Machine-learning estimates, not calculations

ML-r2SCAN+rVV10 run on TaB (010)/Ba2OTe (001) (remark: this method failed a lab check: work of separation) finished: W_sep = 1.25 J/m^2
ML-r2SCAN+rVV10 run on Rh(001) on YB6(111) (calcium hexaboride structure) (remark: this method has passed no lab check, and failed one on pairs that react) finished: W_sep = 3.8 J/m^2
ML-r2SCAN+rVV10 run on cubic C (111)/AlF3 (0001) finished: W_sep = 0.99 J/m^2
ML-r2SCAN+rVV10 run on RuO2 (101)/Sr2Ru3O10 (10-1) finished: W_sep = 1.58 J/m^2
ML-r2SCAN+rVV10 run on MoO3 (100) covered by TiAl (101) (remark: this method failed a lab check: a work of adhesion's change between two substrates) finished: W_sep = 3.36 J/m^2
ML-r2SCAN+rVV10 run on FeCo (110)/K2SnCl6 (100) (remark: this method failed a lab check: work of separation) finished: W_sep = 0.42 J/m^2
ML-r2SCAN+rVV10 run on SrSnO3 (010)/AgAlS2 (101) finished: W_sep = 1.51 J/m^2
ML-r2SCAN+rVV10 run on Pm-3m HfIr3(100) on P63/mmc CuAlO2(10-10) (remark: this method failed a lab check: work of separation) finished: W_sep = 2.53 J/m^2
ML-r2SCAN+rVV10 run on NiTe2 (0001)/Si (110) (remark: this method failed a lab check: work of separation) finished: W_sep = 1.09 J/m^2
ML-r2SCAN+rVV10 run on Fm-3m Co2MnSi(110) on Pnma SrIn2O4(001) (remark: this method failed a lab check: work of separation) finished: W_sep = 1.53 J/m^2
ML-r2SCAN+rVV10 run on HoAs (100)/ErSb (100) finished: W_sep = 0.88 J/m^2
ML-r2SCAN+rVV10 run on Pm-3m ScPd3(100) on Pm-3m BaSnO3(110) (remark: this method failed a lab check: work of separation) finished: W_sep = 2.34 J/m^2
ML-r2SCAN+rVV10 run on Immm V3B4(001) on Pbam PbZrO3(001) (remark: this method failed a lab check: work of separation) finished: W_sep = 3.68 J/m^2
ML-r2SCAN+rVV10 run on Fd-3m HfMo2(110) on Pnma Pd3B(010) finished: W_sep = 4.21 J/m^2
ML-r2SCAN+rVV10 run on P63/mmc C(0001) on Pm-3m BaSnO3(110) (remark: this method failed a lab check: work of separation) finished: W_sep = 0.36 J/m^2
ML-r2SCAN+rVV10 run on Fm-3m NdSe(100) on Fm-3m LiBr(100) (remark: this method failed a lab check: work of separation) finished: W_sep = 0.44 J/m^2
ML-r2SCAN+rVV10 run on Fm-3m Cs2ZrCl6(110) on Pnma Sr3SiO(010) finished: W_sep = 0.44 J/m^2
ML-r2SCAN+rVV10 run on Sr3V2O8 (01-12)/LaCrO3 (001) finished: W_sep = 1.6 J/m^2
ML-r2SCAN+rVV10 run on Ba2PbO4 (001)/Ag2SO4 (001) finished: W_sep = 0.82 J/m^2
ML-r2SCAN+rVV10 run on V3Si (100)/AlTaO4 (010) (remark: this method failed a lab check: work of separation) finished: W_sep = 2.16 J/m^2
ML-r2SCAN+rVV10 run on PdTe2 (0001)/VH2 (111) finished: W_sep = 1.04 J/m^2
ML-r2SCAN+rVV10 run on NbAs (001)/Ag (100) finished: W_sep = 2.72 J/m^2
ML-r2SCAN+rVV10 run on RuTe2 (100)/NaBr (100) finished: W_sep = 0.23 J/m^2
ML-r2SCAN+rVV10 run on TiGe2 (010)/ScS (100) finished: W_sep = 1.09 J/m^2
ML-r2SCAN+rVV10 run on TiSi2 (021) [Cmcm]/Rh (110) finished: W_sep = 5.38 J/m^2
ML-r2SCAN+rVV10 run on W-terminated W2B (001) covered by Pt (111) (remark: this method has passed no lab check, and failed one on pairs that react) finished: W_sep = 6.25 J/m^2
ML-r2SCAN+rVV10 run on Ru (0001)/V3S (101) finished: W_sep = 4.43 J/m^2
ML-r2SCAN+rVV10 run on YB2 (10-11)/PbS (110) (remark: this method failed a lab check: work of separation) finished: W_sep = 1.66 J/m^2
ML-r2SCAN+rVV10 run on Ba2Nb5O9 (001)/NbIr (101) finished: W_sep = 2.26 J/m^2
ML-r2SCAN+rVV10 run on ZnPtF6 (01-12)/AlPO4 (0001) finished: W_sep = 0.95 J/m^2
ML-r2SCAN+rVV10 run on Cu (110)/PtGe2 (010) finished: W_sep = 2.55 J/m^2
ML-r2SCAN+rVV10 run on HfSi (001)/WC (10-10) finished: W_sep = 3.26 J/m^2